# Surrogate-model predictions (not simulated directly)

## Mg2TlLiO4 (I-42m, no. 121)
ML-r²SCAN results
mh*: 2.6 m₀

## MnLa2O2Te2 (Cmc21, no. 36)
ML-r²SCAN results
mh*: 1.5 m₀

## barium zinc fluoride (I4/mcm, no. 140)
ML-r²SCAN results
mh*: 6 m₀

## La4V7Si4WO28 (P-1, no. 2)
ML-r²SCAN+U results
mh*: 8 m₀

## SnUSrBaO6 (I4/mmm, no. 139)
ML-r²SCAN+U results
mh*: 1.3 m₀

## Ge3TeSeS (Pmmn, no. 59)
ML-r²SCAN+rVV10 results
mh*: 0.16 m₀

## Sr2KSbO5 (Immm, no. 71)
ML-r²SCAN results
mh*: 3 m₀

## Te8H17C6N11O2 (P-1, no. 2)
ML-r²SCAN+rVV10 results
mh*: 1.5 m₀

## AgAl5Se7S (P21212, no. 18)
ML-r²SCAN+rVV10 results
mh*: 2.3 m₀

## Rb2SiSe3 (C2/m, no. 12)
ML-r²SCAN+rVV10, without spin-orbit coupling, averaged at 300 K, over all directions results
⟨mh*⟩: 2.3 m₀

## Bi2Si2O7 (Fd-3m, no. 227)
ML-r²SCAN results
mh*: 2.2 m₀

## VK3O3Se (Cm, no. 8)
ML-r²SCAN results
mh*: 8 m₀

## Si9H12O4 (P-1, no. 2)
ML-r²SCAN+rVV10 results
mh*: 2.7 m₀

## CsNaSnTe3 (P-1)
ML-r²SCAN+rVV10 results
mh*: 1.4 m₀

## Ba3SrRu2O9 (P-3m1)
ML-r²SCAN results
mh*: 4 m₀

## Na2MnF6 (Cmcm, no. 63)
ML-r²SCAN results
mh*: 10 m₀

## ScCs3O3 (C2/m, no. 12)
ML-r²SCAN results
mh*: 8 m₀

## Li8MnV7O16 (Iba2)
ML-r²SCAN+U results
mh*: 8 m₀

## Mo2YN5 (Pbcn, no. 60)
ML-r²SCAN results
mh*: 1.1 m₀

## Nb12TaRbO33 (Pmmm, no. 47)
ML-r²SCAN results
mh*: 5 m₀

## MgBa2GeTe4As6 (P2/c, no. 13)
ML-r²SCAN+rVV10 results
mh*: 0.7 m₀

## CdBeTe2 (I-42d, no. 122)
ML-r²SCAN+rVV10 results
mh*: 0.5 m₀

## C7H3Li2BrO4 (C2/c)
ML-r²SCAN+rVV10 results
mh*: 6 m₀

## Rb2GeW3O12 (R-3m, no. 166)
ML-r²SCAN results
mh*: 2.8 m₀

## Ti3Bi2La2O12 (I41/a, no. 88)
ML-r²SCAN results
mh*: 3.0 m₀

## Sn2In3PaTe6 (C2/m)
ML-r²SCAN+rVV10 results
mh*: 0.4 m₀

## ZnSbNbO6 (P-31c)
ML-r²SCAN results
mh*: 2.7 m₀

## SmLi3P2 (P-3m1, no. 164)
ML-r²SCAN results
mh*: 0.4 m₀

## AlZnPS (Pna21, no. 33)
ML-r²SCAN results
mh*: 0.7 m₀

## LaMoO4Cl (C2/m)
ML-r²SCAN results
mh*: 2.0 m₀

## Cu2TlKCl4 (I222, no. 23)
ML-r²SCAN+rVV10 results
mh*: 1.5 m₀

## LiCaGaGeO5 (P3c1)
ML-r²SCAN results
mh*: 3.0 m₀